| crystal | symmetry | case | functional | remark | result |
|---|---|---|---|---|---|
| I-42d CuGaSe2(110) on P42/mnm TiO2(110) | - | - | ML-r²SCAN+rVV10 with HSE06 band edges | - | barrier height for holes going from CuGaSe₂ to TiO₂ 2.5 eV |
| Ce₂CoSi₃ | P6/mmm | neutral Ce vacancy (V_{Ce}), under cerium-rich conditions | ML-r2SCAN meta-GGA | - | defect formation enthalpy ΔH_f 4.3 eV |
| Mn₃InTeSe₃ | P3 | - | ML-r²SCAN+rVV10 | - | estimated band-gap energy 1.2 eV |
| GaF₃(310) slab | P4/mbm | from the bulk band edges | ML-HSE06 hybrid DFT | - | ionization potential 12.1 eV |
| Rb2Te3 | Pnma | As on Te's site | ML-r²SCAN+rVV10 with HSE06 band edges | further charges may be stable | (0/1-) defect level above the top of the valence band 1.0 eV |
| amorphous Fe77Hf10Co13 | - | - | ML-r2SCAN meta-GGA | a learned potential made the glass | formation energy per atom 0.1 eV per atom |
| AuCu/c-BN(110) interface | - | - | ML-r2SCAN meta-GGA | - | interfacial energy γ 3.8 J/m^2 |
| HfSnTe₄ | Cmc2₁ | - | ML-HSE06 with spin-orbit coupling where it matters, averaged at 300 K, over all directions | - | average hole effective mass (HSE06) 0.4 m0 |
| N₉H₈O₄ | P1̄ | - | ML-HSE06 hybrid DFT | - | estimated band-gap energy 3.4 eV |
| ML WSSe (S side down) contacted by PdTe₂ | - | - | ML-r²SCAN+rVV10 with HSE06 band edges | this method failed a lab check | n-type Schottky barrier height 0.8 eV |
| Al₃₆.₉Nb₁.₂Hf₁.₂O₆₀.₇ glass | - | - | ML-r²SCAN+rVV10 | a learned potential made the glass | formation energy per atom -3.2 eV per atom |
| Ni₂Ir₂H(110) slab | Cmce | - | ML-DFT (PBEsol) | - | electron work function 5.2 eV |
| MgBe2ZnTe4 | Pmc21 | at 300 K | ML-r2SCAN meta-GGA | - | isotopically pure lattice thermal conductivity 13 W m-1 K-1 |
| NaPOF5 | P-1 | (001) surface | ML-r²SCAN+rVV10 | - | ionization potential 8.3 eV |
| Ni(100) deposited on HgCdO₂(111̄) | - | - | ML-r²SCAN+rVV10 | this method failed a lab check | work of interfacial separation 2.2 J/m^2 |
| Li₃NiO₃ | Pnnm | - | ML-r²SCAN+U | - | estimated band-gap energy 1.6 eV |
| KNaNbVMo₂O₁₂(011̄) slab | P1 | - | ML-r²SCAN+rVV10 | - | surface energy per unit area 0.6 J/m^2 |
| Al–Si–O–N glass (33.1 at.% Al, 9.9 at.% Si, 31.9 at.% O and 25.1 at.% N) | - | - | ML-r²SCAN with HSE06's shift | a learned potential made the glass; this method failed a lab check | estimated Tauc gap energy E_T 4.7 eV |
| In(101) on RhSi(110) | - | - | ML-r²SCAN+rVV10 | this method failed a lab check | work of separation (WoS) 1.7 J/m^2 |
| Tl(0001) on BaF₂(111) | - | - | ML-r²SCAN+rVV10 with HSE06 band edges | - | n-type Schottky barrier height 3.0 eV |
| Zr₃Nb on amorphous SiO₂ | - | - | ML-r2SCAN meta-GGA | a learned potential made the glass; this method failed a lab check | gate electrode EWF 3.7 eV |
| Tc₉Ir₁₀Sn₈ | I4mm | - | ML-r2SCAN meta-GGA | - | bulk modulus K 231 GPa |
| amorphous Zr72Ag28 oxide | - | - | ML-r2SCAN meta-GGA | a learned potential made the glass | ε_s 23 |
| In₀.₉₃₇₅Ga₀.₀₆₂₅As₀.₉₃₇₅Sb₀.₀₆₂₅/AlAs₀.₁₂₅Sb₀.₈₇₅ heterojunction on GaSb(110) | - | - | ML-HSE06 + SOC | this method failed a lab check | barrier height for holes going from In₀.₉₃₇₅Ga₀.₀₆₂₅As₀.₉₃₇₅Sb₀.₀₆₂₅ to AlAs₀.₁₂₅Sb₀.₈₇₅ -0.1 eV |